ML estimates for known or invented materials:

Formula	Space group	Theory	Predicted band gap [eV]
Sc2Mg2LiAsS4	C2/m	ML-r2SCAN+D4	0.52
Ca2GaSnN	P21/m	ML-r2SCAN+rVV10	0.00
SrAg5In7	Imm2	ML-r2SCAN	0.00
Ga20Sc15Mg3Ge2	P2	ML-r2SCAN	0.00